Machine-learning estimates, not calculations

Crystal  System  Functional  Equilibrium binding energy at the conduction band's bottom [eV]
polar orthorhombic HfO2  Li on Hf's site next to interstitial O  ML-predicted HSE06  -0.27